| Compound | Space group | System | Theory | Remark | Result |
|---|---|---|---|---|---|
| Pt(111) on KMgF3(110) (cubic perovskite structure) | - | - | ML-r2SCAN+rVV10 | this method failed a lab check | ideal work of separation (W_sep) 0.5 J m-2 |
| trigonal Yb₂OsH₆ (ytterbium osmium hydride) | P3̄m1 | temperature: 300 | ML-DFT (r2SCAN) | - | directionally averaged lattice thermal conductivity κ_l at 300 K for a monoisotopic composition (Peierls–Boltzmann equation, r2SCAN) 6 W m-1 K-1 |
| orthorhombic La₂N₃H₃ | Fddd | - | ML-DFT (r2SCAN) | without LO-TO splitting | highest Γ-point phonon frequency 3373 cm^-1 |
| HgAl2Te4 | I-42m | (112) surface | an ML model of the study of adsorption in HSE06+D4 (starting from r2SCAN+rVV10's structures) | - | CO adsorption energy (HSE06+D4) -0.7 eV |
| orthorhombic AgB(SeO₃)₂ | Pna2₁ | - | ML-DFT (r2SCAN) | - | effective mass of a hole (m*_h) 7 mₑ |
| tetragonal Li₃GaSb₂ (lithium gallium antimonide) | I4̄2d | (110) surface | ML-r2SCAN+rVV10 | - | specific surface energy 0.6 J m-2 |
| aluminum phosphide/In₀.₃₁₂₅Al₀.₁₈₇₅Ga₀.₅P interface on a (110) Al₀.₅₆₂₅Ga₀.₄₃₇₅As substrate | - | - | ML-HSE06+SOC | this method failed a lab check | ΔE_c (In₀.₃₁₂₅Al₀.₁₈₇₅Ga₀.₅P relative to AlP) 0.5 eV |
| Al2TiO5 | P-1 | - | ML-DFT (r2SCAN) | - | effective mass of a hole (m*_h) 2.7 mₑ |
| SrBi2O4 | C2/m | - | ML-DFT (r2SCAN) | - | electronic part of the relative permittivity at the r²SCAN level 4.5 |
| iron(100) on an yttrium oxyfluoride (011̄2) substrate | - | - | ML-r2SCAN+rVV10 with HSE06 band edges | this method failed a lab check | E_c − E_F at the interface 2.0 eV |
| GaAs0.5Sb0.5/In0.375Ga0.625As on In0.125Ga0.875As(001) | - | - | ML-HSE06+SOC | this method failed a lab check | ΔE_v (GaAs₀.₅Sb₀.₅ relative to In₀.₃₇₅Ga₀.₆₂₅As) 0.5 eV |
| NH4BeF3 | P21/c | - | ML-hybrid DFT (HSE06) | - | electronic part of the relative permittivity (ε_el) 2.0 |
| a-Ga–Ge–Te (9 at.% Ga, 33 at.% Ge and 58 at.% Te) | - | - | ML-r2SCAN with HSE06's shift | a learned potential made the glass; this method failed a lab check | predicted Tauc gap energy E_T 0.5 eV |
| orthorhombic NpNiAs (neptunium nickel arsenide) | Imma | (013) surface | ML-DFT (r2SCAN) | - | Cl adsorption energy (r2SCAN) -2.4 eV |
| film of titanium dioxide (101) [I4₁/amd] on rhombohedral gallium oxide (0001) | - | - | ML-r2SCAN+rVV10 with HSE06 band edges | - | ΔE_v (TiO₂ relative to Ga₂O₃) -0.5 eV |
| Ia-3 Gd2O3(110) on P63/mmc Na3As(0001), fit 3 | - | - | ML-r2SCAN+rVV10 with HSE06 band edges | 4f levels left out | ΔE_v (Gd₂O₃ relative to Na₃As) -2.7 eV |
| leiteite ZnAs₂O₄ | - | lithium on the zinc site (Li(Zn)) | ML-hybrid DFT (HSE06) | further charges may be stable | (0/-) thermodynamic transition level above the valence band edge 0.7 eV |
| film of Cu₃VS₄(110) on Gd₃BiO₃(100), coincidence cell 2 | - | - | ML-r2SCAN+rVV10 with HSE06 band edges | 4f levels left out | ΔE_v (Cu₃VS₄ relative to Gd₃BiO₃) -2.0 eV |
| cobalt(0001)/magnesium oxide (110) interface | - | - | ML-r2SCAN+rVV10 with HSE06 band edges | - | E_c − E_F at the interface 3.0 eV |
| orthorhombic Dy₆Co₂Ga intermetallic | Immm | (013) surface | ML-DFT (r2SCAN) | - | workfunction 3.3 eV |
| monoclinic PdGeO₄ | C2/m | nitrogen on the oxygen site (N(O)) | ML-r2SCAN+rVV10 with HSE06 band edges | further charges may be stable | (0/-) thermodynamic transition level above the valence band edge 2.2 eV |
| Zn0.0625Mg0.9375S0.5625Se0.4375/In0.5625Ga0.4375As0.8125P0.1875 on InP(001) | - | - | ML-HSE06+SOC | this method failed a lab check | ΔE_v (Zn₀.₀₆₂₅Mg₀.₉₃₇₅S₀.₅₆₂₅Se₀.₄₃₇₅ relative to In₀.₅₆₂₅Ga₀.₄₃₇₅As₀.₈₁₂₅P₀.₁₈₇₅) -1.8 eV |
| Cs2NaAs7 | P21/c | interstitial As | ML-hybrid DFT (HSE06) | further charges may be stable | (0/-) thermodynamic transition level above the valence band edge 1.0 eV |
| two-layer TaOsSe₄ slab | - | - | ML-r2SCAN+rVV10 | this method failed a lab check | interfacial work of separation 0.36 J m-2 |